Machine-learning estimates for real and hypothetical materials.

Compound & Symmetry & Functional & Reflectance at 650 nm [%] \\
\hline
VPt6Al5 & Immm & ML-DFT-r2SCAN & 57.5 \\